ML estimates for materials that may not exist (not simulated directly)

Calculations on the crystalline Mo3Ti/a-HfO2 interface with ML-DFT (r2SCAN) (remark: a learned potential made the glass; this method failed a lab check) yield an eWF of 3.90 eV.
Calculations on the crystalline Mo3CrN4/a-ZrO2 interface with ML-DFT (r2SCAN) (remark: a learned potential made the glass; this method failed a lab check) yield an eWF of 3.91 eV.
Calculations on the Sr3Au/a-Al2O3 interface, with 7 interfacial O atoms per nm² with ML-DFT (r2SCAN) (remark: a learned potential made the glass; this method failed a lab check) yield an eWF of 3.42 eV.
With ML-DFT (r2SCAN), we obtain for the AgTi/a-Al2O3 interface, with 4.5 interfacial O atoms per nm² (remark: a learned potential made the glass; this method failed a lab check) an eWF of 4.03 eV.
With ML-DFT (r2SCAN), we obtain for Ir3Sc on amorphous Al2O3 (remark: a learned potential made the glass; this method failed a lab check) an eWF of 4.20 eV.
Calculations on Zr3Si on amorphous ZrO2 with ML-DFT (r2SCAN) (remark: a learned potential made the glass; this method failed a lab check) yield an eWF of 3.69 eV.
With ML-DFT (r2SCAN), we obtain for the Hf3Rh/a-Al2O3 interface (remark: a learned potential made the glass; this method failed a lab check) an eWF of 3.69 eV.
Calculations on AuSr on amorphous HfSiO4 with ML-DFT (r2SCAN) (remark: a learned potential made the glass; this method failed a lab check) yield an eWF of 3.69 eV.
With ML-DFT (r2SCAN), we obtain for the CaLa/a-Al2O3 interface, with 4.5 interfacial O atoms per nm² (remark: a learned potential made the glass; this method failed a lab check) an eWF of 3.18 eV.
With ML-DFT (r2SCAN), we obtain for the Pd3Ca/a-HfO2 interface (remark: a learned potential made the glass; this method failed a lab check) an eWF of 4.09 eV.
Calculations on the Mn3Co/a-HfO2 interface, with 4.5 interfacial O atoms per nm² with ML-DFT (r2SCAN) (remark: a learned potential made the glass; this method failed a lab check) yield an eWF of 4.54 eV.
Calculations on the Nb3Cd/a-HfSiO4 interface with ML-DFT (r2SCAN) (remark: a learned potential made the glass; this method failed a lab check) yield an eWF of 4.01 eV.
Calculations on Sb3Sn on amorphous SiO2 with ML-DFT (r2SCAN) (remark: a learned potential made the glass; this method failed a lab check) yield an eWF of 4.23 eV.
With ML-DFT (r2SCAN), we obtain for the largely disordered Ti3Tl/a-HfO2 interface (remark: a learned potential made the glass; this method failed a lab check) an eWF of 3.66 eV.
Calculations on the HfNb/a-Al2O3 interface with ML-DFT (r2SCAN) (remark: a learned potential made the glass; this method failed a lab check) yield an eWF of 3.71 eV.
Calculations on the crystalline Ti3Ir/a-ZrO2 interface with ML-DFT (r2SCAN) (remark: a learned potential made the glass; this method failed a lab check) yield an eWF of 3.65 eV.
With ML-DFT (r2SCAN), we obtain for the PtBi3/a-Al2O3 interface (remark: a learned potential made the glass; this method failed a lab check) an eWF of 4.26 eV.
Calculations on the crystalline Ir3W/a-HfSiO4 interface with ML-DFT (r2SCAN) (remark: a learned potential made the glass; this method failed a lab check) yield an eWF of 5.08 eV.
With ML-DFT (r2SCAN), we obtain for the Sc3Ni/a-HfO2 interface (remark: a learned potential made the glass; this method failed a lab check) an eWF of 3.34 eV.
Calculations on the crystalline VW/a-Al2O3 interface, with 2 interfacial O atoms per nm² with ML-DFT (r2SCAN) (remark: a learned potential made the glass; this method failed a lab check) yield an eWF of 4.18 eV.
With ML-DFT (r2SCAN), we obtain for the Ta3Re/a-SiO2 interface (remark: a learned potential made the glass; this method failed a lab check) an eWF of 4.01 eV.
Calculations on the Lu3Ti/a-SiO2 interface with ML-DFT (r2SCAN) (remark: a learned potential made the glass; this method failed a lab check) yield an eWF of 3.30 eV.
Calculations on the Al3Sr/a-HfSiO4 interface with ML-DFT (r2SCAN) (remark: a learned potential made the glass; this method failed a lab check) yield an eWF of 3.65 eV.
With ML-DFT (r2SCAN), we obtain for the CdW/a-ZrO2 interface, with 4.5 interfacial O atoms per nm² (remark: a learned potential made the glass; this method failed a lab check) an eWF of 4.34 eV.
With ML-DFT (r2SCAN), we obtain for the Au3Ti/a-SiO2 interface (remark: a learned potential made the glass; this method failed a lab check) an eWF of 4.33 eV.
With ML-DFT (r2SCAN), we obtain for the crystalline Zr3MoN4/a-HfO2 interface (remark: a learned potential made the glass; this method failed a lab check) an eWF of 3.48 eV.
With ML-DFT (r2SCAN), we obtain for the crystalline W3Ti/a-HfO2 interface (remark: a learned potential made the glass; this method failed a lab check) an eWF of 3.87 eV.
With ML-DFT (r2SCAN), we obtain for the crystalline WPtC2/a-ZrO2 interface (remark: a learned potential made the glass; this method failed a lab check) an eWF of 4.38 eV.
With ML-DFT (r2SCAN), we obtain for the PdAl/a-HfO2 interface (remark: a learned potential made the glass; this method failed a lab check) an eWF of 3.88 eV.
With ML-DFT (r2SCAN), we obtain for the largely disordered TiIr/a-SiO2 interface (remark: a learned potential made the glass; this method failed a lab check) an eWF of 3.99 eV.
Calculations on the VTa/a-ZrO2 interface with ML-DFT (r2SCAN) (remark: a learned potential made the glass; this method failed a lab check) yield an eWF of 3.90 eV.
With ML-DFT (r2SCAN), we obtain for Au3Sb on amorphous HfSiO4 (remark: a learned potential made the glass; this method failed a lab check) an eWF of 4.75 eV.